ML estimates (not first-principles results):

CaGeVO5 (C2/c) / ML-r2SCAN+U / hole effective mass 4.9 m_0
Ca$_4$SrO$_5$ (I4/m) / ML-r2SCAN / hole effective mass 1.53 m_0